Surrogate-model predictions

{"compound": "Fm-3m Fe3Al(110) on P63/mcm Hf5Al3N(10-10)", "method": "surrogate r²SCAN+rVV10", "work of separation [J/m²]": 3.54}
{"compound": "Ti3AlN(110)/ZnGa2O4(100)", "method": "surrogate r²SCAN+rVV10", "remark": "this method failed a lab check: work of separation", "work of separation [J/m²]": 4.22}
{"compound": "R3m NiS(11-20) on R-3m NaHF2(01-12)", "method": "surrogate r²SCAN+rVV10", "remark": "this method failed a lab check: work of separation", "work of separation [J/m²]": 0.28}
{"compound": "YPt3(100)/Ta3S2(010)", "method": "surrogate r²SCAN+rVV10", "work of separation [J/m²]": 1.44}
{"compound": "Au(110)/PtGe2(101)", "method": "surrogate r²SCAN+rVV10", "work of separation [J/m²]": 2.02}
{"compound": "Ni2Si(100)/MnIr(110)", "method": "surrogate r²SCAN+rVV10", "work of separation [J/m²]": 4.56}
{"compound": "Pnnm CaBr2(010) on R-3m RbLaSe2(10-14)", "method": "surrogate r²SCAN+rVV10", "work of separation [J/m²]": 0.39}
{"compound": "LiBr(110)/InGaN2(100) [wurtzite (11-20)]", "method": "surrogate r²SCAN+rVV10", "work of separation [J/m²]": 0.61}